Estimates, from a fitted model

compound | ML-estimated linear thermal expansion coefficient [×10⁻⁶ K⁻¹]
zirconium titanium aluminum silicide Zr0.3024Ti4.7376Al0.52Si2.44 | 10.2
strontium tin telluride Sr2SnTe5 | 18.9
SrNdMn0.01Ni0.99O4 | 11.4
magnesium osmium oxide Mg2Os2O7 (Fd-3m, cubic) | 5.1
Al0.8Fe0.2F2.62O0.49H0.49 | 11.2
cobalt copper sulfide CoCuS2 | 8.8
strontium gallium selenide SrGa4Se7 (Pc, monoclinic) | 10.7
SrInB5O10 | 9.2